# Approximate values from a learned model for materials that may not exist (not calculations)

[ML-HSE06] C₅H₁₀ErNO₈ (P2₁, No. 4) (remark: 4f levels left out): predicted electronic band gap = 6.6 eV
[ML-HSE06] NaRbGeS₂ (C2/m, No. 12): predicted electronic band gap = 2.4 eV
[ML-HSE06] Sr2CaSnSe5 (Cmc21): predicted electronic band gap = 1.0 eV
[ML-HSE06] Zn₅B₁₈O₃₂ (P-42m, No. 111): predicted electronic band gap = 6.7 eV
[ML-HSE06] InVTi₂ (P4/mmm, No. 123): predicted electronic band gap = 0.0 eV
[ML-HSE06] Ca₂Sc₃BPbO₉ (P1, No. 1): predicted electronic band gap = 4.5 eV
[ML-HSE06] SnRb₂O₂ (P2₁2₁2₁, No. 19): predicted electronic band gap = 3.0 eV
[ML-HSE06] FeSnPdPtO6 (P-1): predicted electronic band gap = 1.6 eV
[ML-HSE06] Sr₉Ta₁₀Ge₆Mo₂₂Pd₃Pb₉ (P-1, No. 2): predicted electronic band gap = 0.0 eV
[ML-HSE06] FePbKF₆ (P321, No. 150): predicted electronic band gap = 4.3 eV
[ML-GW (G0W0 from r²SCAN)] YLaSiS₅ (P2₁/c, No. 14): predicted electronic band gap = 3.7 eV
[ML-HSE06] PtNa₂Te₃ (C2/m, No. 12): predicted electronic band gap = 0.7 eV